Throughout this document, values are a machine-learned model's estimates of what the named functional would produce, not calculations or measurements. Some random noise has been added.

Next is an interface holding 1.9e14 H atoms per square centimetre between Sb(0001) and B-ended ScB2(11-21) (aluminium diboride structure) (remark: this method has passed no lab check, and failed one on pairs that react), where ML-r2SCAN+rVV10 puts the relaxed interfacial work of separation at 1.05 J/m².
At the ML-r2SCAN level, the work of separation (relaxed separated slabs minus the joined interface, per unit area, with the impurity on its preferred side) for Au(111) in contact with C49-type TiSi2(001) across an interface containing Cl at a dose of 8.4e14 cm^-2 (remark: not checked against measurements) is 0.2 J/m2.
Within the ML-r2SCAN+rVV10 approximation, the relaxed work of adhesion for the Ag(111)/Ti-ended Mn5Si3-type Ti5Si3(0001) junction incorporating O at a dose of 1.3e15 cm^-2 (remark: this method has passed no lab check, and failed one on pairs that react) takes the value 0.52 J/m².
The film-substrate work of separation (including relaxation, with the impurity remaining on the surface where it is more stable) that ML-r2SCAN assigns to the NiAl(110)/Sc-ended ScB2(11-21) (aluminium diboride structure) interface after the addition of 0.43 ML of Cl (remark: not checked against measurements) is 0.1 J/m2.
Modelling polar orthorhombic hafnia-type HfO2(210) coated with Y(0001), with Cl at 1.30 monolayer coverage at the boundary (remark: not checked against measurements) with ML-r2SCAN, one finds that the work of separation (relaxed, with the impurity staying on whichever surface gives the lower energy) is 1.48 J/m2.
Going by ML-r2SCAN+rVV10, the relaxed film-substrate work of separation for the Bi(0001)/ZnO(10-10) (wurtzite structure) stack with Si at 2.43 monolayer coverage between the layers (remark: this method failed a lab check: a work of adhesion's change between two substrates) should be 0.76 J/m2.
In the case of the TiN(001)/CrB-type VB(111) stack with C at a dose of 4.8e14 cm^-2 between the layers (remark: not checked against measurements), the impurity-modified work of separation from ML-r2SCAN is about 0.7 J/m².
Question: For Pd(111) bonded to S-ended Ti2SC(0001) (211 MAX structure) with 1.6 atoms of F per square nanometre in between (remark: not checked against measurements), what is the relaxed work of adhesion in ML-r2SCAN? Answer: about 0.84 J/m².
The ML-r2SCAN+rVV10 value of the interfacial work of separation for the Sn(100)/fluorite-type CoSi2(110) boundary decorated with O at 10.0 atoms per nm² (remark: this method has passed no lab check, and failed one on pairs that react) is about 0.80 J/m².
Density functional theory with ML-r2SCAN+rVV10 puts the relaxed separation work (lower of the values for leaving the impurity on the film or on the substrate) for an overlayer of RuAl(110) on MoC(10-10) (tungsten carbide structure) with 4.1e14 atoms/cm² of Al at the buried interface (remark: this method has passed no lab check, and failed one on pairs that react) at 2.3 J/m².
We consider the Pt(111)/Ga-ended Ti2GaC(0001) (211 MAX structure) stack with 0.89 ML of P between the layers (remark: this method has passed no lab check, and failed one on pairs that react), for which the ML-r2SCAN+rVV10 impurity-modified work of separation is 1.1 J/m2.
ML-r2SCAN predicts the work of separation (relaxed separated slabs minus the joined interface, per unit area, with the impurity on its preferred side) for the TiN(001)/ζ-Fe2N-type V2C(110) boundary decorated with N at an areal density of 3.7 nm^-2 (remark: not checked against measurements) to be about 1.34 J/m².
For an interface holding 5.6 atoms/nm² of B between Ag(001) and rock salt-type HfC(001) (remark: this method has passed no lab check, and failed one on pairs that react), ML-r2SCAN+rVV10 gives the work of separation as 2.2 J/m².
If you need the relaxed adhesion energy (work per area to split the interface, minimized over which surface keeps the impurity) for an overlayer of CuPd(110) on tetragonal zirconia-type HfO2(101) with Mg at an areal density of 13.4 nm^-2 at the buried interface (remark: not checked against measurements), ML-r2SCAN gives 0.8 J/m².
Property: work of separation; system: an overlayer of Rh(111) on orthorhombic perovskite-type LaScO3(001) with 4.3 atoms of O per square nanometre at the buried interface (remark: this method failed a lab check: a work of adhesion's change between two substrates); ML-r2SCAN+rVV10 value: 1.7 J/m2.
At the ML-r2SCAN level, the work of separation after relaxation for NiSi(111) (MnP structure) coated with Pb(001), with Ti impurities at 1.4e15 cm⁻² at the boundary (remark: not checked against measurements) is about 2.1 J/m².
In the case of MoSi2(001) (molybdenum disilicide structure) covered first with an amount of O equivalent to 0.40 ML and then with TiN(001) (remark: not checked against measurements), the impurity-modified work of separation from ML-r2SCAN is about 2.4 J/m².
